| crystal | space group | case | method | result |
|---|---|---|---|---|
| RuAl (110)/Y<sub>2</sub>SiO<sub>5</sub> (001) | - | - | ML-r2SCAN+rVV10 with HSE06 band edges | electron barrier 3.19 eV |
| Ba<sub>6</sub>SnV<sub>4</sub>O<sub>18</sub> | R-3m | calculated at 300 K | ML-r2SCAN meta-GGA | isotopically pure lattice thermal conductivity 1.15 W/(m K) |